Estimates, from a fitted model

Columns: ML-estimated direct gap [eV]; ML-estimated Debye temperature θ_D [K]; ML-estimated fundamental band gap [electron volts]; ML-estimated high-frequency dielectric constant
As3 Rh1 Si3: 1.38 424 1.24 17
KBaAsS4: 3.03 196 2.93 4.3
Cs0.6Li0.4F: 9.41 221 9.85 2.2
Lu3 O6 Ti1: 2.58 400 2.52 3.8
Nd1 P3 Zn3: 1.46 352 0.50 13
CrN0.686O0.294: 1.15 650 0.79 11
K2 Pt1 Se2: 2.39 192 1.56 5.5
Ru0.3Ir0.7S1.95: 0.89 333 0.80 15